Within ML-r²SCAN, the FeB4/H-terminated diamond(110) interface is found to have an interface energy of 1.6 J/m².

Within ML-r2SCAN with hybrid band edges, 4H-SiC covered by amorphous Ti0.7Lu0.3O1.85 (remark: a learned potential made the glass; this method failed a lab check) is found to have an electron barrier of -0.3 eV.

Ti5In2Ta (space group I4/mmm) was studied in ML-GGA-PBEsol, where its shear modulus equals 51 GPa.

Within ML-r2SCAN+U and HSE06, Ba3 Mn2 O9 Ta1 (space group C2/c, #15) is found to have an electronic permittivity of 5.7.